Output of a DFT surrogate for possibly hypothetical materials (not simulated directly)

With ML-r2SCAN with HSE06 band edges, we obtain for SrGe on c-BN(001) (remark: this method failed a lab check) an n-type barrier height of 2.78 eV.

Calculations on Ni$_2$Ga$_3$ on Si(111), with segregated W with ML-r2SCAN with HSE06 band edges (remark: this method failed a lab check) yield an n-type barrier height of 0.51 eV.

With ML-r2SCAN with HSE06 band edges, we obtain for Lu on 3C-SiC(110) (remark: this method failed a lab check) an n-type barrier height of 0.66 eV.

With ML-r2SCAN with HSE06 band edges, we obtain for ErGa$_2$ on Si(110), with segregated La (remark: this method failed a lab check; 4f levels left out) an n-type barrier height of 0.46 eV.